Surrogate-model predictions

According to estimated HSE06, a complex of a vacant aluminum site and interstitial nickel in sapphire (Al2O3) has a binding energy at E_F = mid-gap of 3.06 eV.
At the ML-predicted HSE06 level, the Ag_Ge-Ni_i complex in SiGe, ordered as zinc blende (the real alloy is random) shows a binding energy of the pair in charge state +1 of 0.79 eV.
According to estimated HSE06, interstitial Co paired with interstitial F in zinc-blende InP has a binding energy (positive if they attract) (Co_i(+1) + F_i(-1) → Co_i–F_i(0)) of 0.61 eV.
According to estimated HSE06, a single Ca atom replacing Ga with the Zr_Ga substitutional defect as its nearest neighbour in wurtzite GaN has a binding energy when E_F lies at the valence band's top of 0.19 eV.
At the ML-predicted HSE06 level, Al occupying one Ga site and Ga on the As sublattice on neighbouring sites in zinc-blende GaAs shows a binding energy when E_F lies at the conduction band's bottom of -0.06 eV.
According to estimated HSE06, Al on La's site next to interstitial Co in hexagonal La2O3 in P-3m1 has a binding energy, neutral complex from neutral partners of 0.61 eV.
At the ML-HSE06 level, C in place of one Si atom paired with interstitial Mn in silicon shows a binding energy (positive if they attract) (C_Si(0) + Mn_i(+1) → C_Si–Mn_i(+1)) of 0.07 eV.
At the estimated HSE06 level, a single F atom replacing C adjacent to the Lu_Si substitutional defect in 4H-SiC in P63mc shows a binding energy associated with F_C(0) + Lu_Si(-1) → F_C–Lu_Si(-1) of 2.4 eV.
According to ML-estimated HSE06, the Ti_Al-Fe_i pair in wurtzite AlN has a charge-conserving binding energy for Ti_Al(+1) + Fe_i(+2) → Ti_Al–Fe_i(+3) of -1.12 eV.
According to ML-predicted HSE06, the Be_Si-Cr_i pair in α-quartz SiO2 in P3221 has a binding energy (positive if they attract) (Fermi level at mid-gap) of 3.34 eV.
According to ML-estimated HSE06, As at a site normally held by O directly beside interstitial H in bixbyite In2O3 in Ia-3 has an energy lowering upon pairing, As_O(-1) + H_i(+1) → As_O–H_i(0) of 0.85 eV.
At the estimated HSE06 level, aluminum on the gallium site next to a sodium atom occupying an indium site in crystalline InGaZnO4, with Ga and Zn ordered in rows shows a binding energy of the pair in charge state -1 of 0.04 eV.
According to estimated HSE06, Zn in place of one Hf atom beside substitutional Re on the Zr sublattice in Hf0.5Zr0.5O2 in hafnia's polar orthorhombic form, with Hf and Zr in alternate (001) planes has a complex binding energy, Re_Zr(-1) + Zn_Hf(-2) → Re_Zr–Zn_Hf(-3) of -0.04 eV.
According to estimated HSE06, a nearest-neighbor pair of strontium at a zirconium site and a phosphorus atom occupying an oxygen site in m-ZrO2 has a fixed-charge binding energy (q = -1) of 1.02 eV.
According to ML-predicted HSE06, a Ta_Si substitution beside substitutional Hf on the Si sublattice in Si2N2O in Cmc21 has a binding energy (positive if they attract) (Hf_Si(0) + Ta_Si(+1) → Hf_Si–Ta_Si(+1)) of 0.3 eV.
According to ML-HSE06, substitutional Al on the Mo site with Re on the Mo sublattice as its nearest neighbour in bulk 2H-MoS2 has a binding energy associated with Al_Mo(-2) + Re_Mo(+1) → Al_Mo–Re_Mo(-1) of 0.85 eV.
According to ML-estimated HSE06, substitutional Nb on the Al sublattice beside Ba on the Al site in zinc-blende AlAs has an energy gain upon Ba_Al(-1) + Nb_Al(+1) → Ba_Al–Nb_Al(0) of 0.52 eV.
According to ML-predicted HSE06, Si at a site normally held by C paired with In on the C sublattice at nearest-neighbour distance in diamond has an association energy for In_C(0) + Si_C(0) → In_C–Si_C(0) of -1.01 eV.
According to estimated HSE06, interstitial H next to interstitial Mn in wurtzite ZnO has a binding energy of the complex formed via H_i(+1) + Mn_i(+1) → H_i–Mn_i(+2) of -0.13 eV.
According to surrogate HSE06, interstitial Be next to interstitial H in c-BN has a charge-neutral pair binding energy of 2.57 eV.
At the ML-HSE06 level, a complex of a Lu_Hf substitution and substitutional Sn on the Hf sublattice in monoclinic HfO2 shows a binding energy for E_F pinned at the host's own trapped hole's level of 0.11 eV.
According to estimated HSE06, substitutional Zr on the Si site immediately neighbouring K substituting for Si in β-Si3N4 has a binding energy of the pair in charge state 0 of 0.69 eV.
According to ML-estimated HSE06, a complex of N on the O site and Na at a Ti site in rutile TiO2 has a binding energy (positive if they attract) (N_O(-1) + Na_Ti(-3) → N_O–Na_Ti(-4)) of -0.52 eV.
At the ML-predicted HSE06 level, a nearest-neighbor pair of a Si_Zn substitution and Sc at a Zn site in zinc-blende ZnS shows a binding energy with the Fermi level at the valence band's top of -0.69 eV.